Machine-learning estimates, not calculations

bixbyite indium oxide, pair made of an indium self-interstitial and magnesium on the indium site by estimated HSE06 hybrid DFT => E_b (positive if bound) for neutral defects 4.19 eV
Si2N2O [Cmc21], As on Si's site next to C on Si's site by surrogate HSE06 hybrid DFT => E_b (positive if bound) for (As_Si-C_Si)′ from As_Si′ + C_Si^{×} 0.88 eV
wurtzite zinc oxide, pair made of a nickel interstitial defect and a beryllium interstitial defect by surrogate HSE06 hybrid DFT => E_b (positive if bound) for (Be_i-Ni_i)^{••} from Be_i^{••} + Ni_i^{×} 0.17 eV
diamond cubic silicon, pair made of bismuth at a substitutional site and aluminum at a substitutional site by surrogate HSE06 hybrid DFT => E_b (positive if bound) for (Al_Si-Bi_Si)^{×} from Al_Si′ + Bi_Si^{•} 0.67 eV